NbZrSi₃Se (Cmcm) by ML-r²SCAN → reflectance (λ = 650 nm) 47 %
RuAl(100)/Cu₂SiSe₃(010) stack by ML-r2SCAN+rVV10 → smallest cross-interface atomic separation 2.3 Å
In₂La₅ (Ibam) by ML-r²SCAN → interband ε_2 at 1 eV 42
Zn₂As₂Se₅ (P3̄m1) by ML-r2SCAN+rVV10 → energy offset between the first and second valence bands 0.29 eV